Approximate values from a learned model for known or invented materials (not simulated directly)

Compound  Space group  Case  Functional  Surface energy γ [J/m²]
Zn2SiS4  I-42m  (310) surface plane  ML-r2SCAN+rVV10  0.63
CaZn2Cl6  P-31m  (10-10) surface  ML-r2SCAN  0.23